A fitted model's guesses

ML-HSE06 hybrid DFT gives vanadium on the Be site in BeGaBO4 (I-4, #82) (remark: further charges may be stable) an ε(0/−) − Ev of 6.02 eV.